Surrogate-model predictions

{"formula": "Pnma MoO3(100) on Cmce BaB2Se6(001)", "xc": "ML-estimated r²SCAN+rVV10", "work per unit area to separate the interface into two free surfaces [J m⁻²]": 0.31}
{"formula": "Fd-3m YRh₂(100)/R-3m CaGa₂As₂(10-14) junction", "xc": "ML-estimated r²SCAN+rVV10", "remark": "this method failed a lab check: work of separation", "work per unit area to separate the interface into two free surfaces [J m⁻²]": 2.22}
{"formula": "I4₁/a HfGeO₄(001)/R-3m BaTiF₆(01-12) junction", "xc": "ML-estimated r²SCAN+rVV10", "work per unit area to separate the interface into two free surfaces [J m⁻²]": 1.07}
{"formula": "Cmcm YSi(010)/P-6m2 WC(10-10) junction", "xc": "ML-estimated r²SCAN+rVV10", "work per unit area to separate the interface into two free surfaces [J m⁻²]": 2.95}
{"formula": "Fm-3m ZrN(100)/Fm-3m Ir(100) junction", "xc": "ML-estimated r²SCAN+rVV10", "work per unit area to separate the interface into two free surfaces [J m⁻²]": 3.89}
{"formula": "Pnnm CaCl₂(100)/Pmn2₁ Cu₂CdSiSe₄(010) junction", "xc": "ML-estimated r²SCAN+rVV10", "work per unit area to separate the interface into two free surfaces [J m⁻²]": 0.29}
{"formula": "Im-3m W(111)/Fm-3m Co₂FeAl(110) junction", "xc": "ML-estimated r²SCAN+rVV10", "work per unit area to separate the interface into two free surfaces [J m⁻²]": 4.42}
{"formula": "TiN(001)/tugarinovite-type WO₂(111) interface", "xc": "ML-estimated r²SCAN+rVV10", "remark": "this method has passed no lab check, and failed one on pairs that react", "reversible work per unit area to separate the interface into two free surfaces [J m⁻²]": 1.68}